# Neural-network predictions for real and hypothetical materials (not first-principles results)

Pnma ZrPtGe(001) on Fd-3m Si(111) by ML-r2SCAN+rVV10 → shortest distance across the interface 2.34 Å
orthorhombic CuSe₂(101) on orthorhombic SrSnO₃(001) by ML-r2SCAN+rVV10 → shortest distance across the interface 1.88 Å
P63/mmc WB2(0001) on I4/mmm MoSi2(101) by ML-r2SCAN+rVV10 → shortest distance across the interface 2.43 Å
tetragonal ZrSiSe(001) on hexagonal K₃Sb(0001) by ML-r2SCAN+rVV10 → shortest distance across the interface 3.27 Å